Estimates, from a fitted model

For each compound: ML-estimated bandgap [electronvolts]; ML-estimated mean atomic volume [Å³]; ML-estimated thermal conductivity [W/(m K)]; ML-estimated heat of formation [eV/atom]; ML-estimated modulus of rigidity [GPa]
Bi1 Mg2 O6 V1 is 2.9, 12.87, 2.2, -2.4, 41.5
Cu1 Na1 S4 Tb2 is 2.0, 21.4, 1.6, -1.8, 30.9
Pb₀.₉Eu₀.₁S is 0.9, 26.4, 0.9, -0.69, 27.0
DyO1.8S0.2 is 4.6, 13.70, 2.1, -3.5, 62
Cs₂Pd₀.₉₈Pt₀.₀₂C₂ is 2.8, 29.2, 1.7, -0.06, 11.9
Mn₀.₄₆Ga₂Zn₀.₅₄Se₄ is 2.4, 24.4, 2.0, -0.8, 23.0
Cr1 La4 S9 Sb1 is 1.4, 23.5, 0.8, -1.8, 28.3
Zn₀.₉₅Ca₀.₀₅O [P6₃mc] is 3.3, 12.26, 13, -1.9, 40.2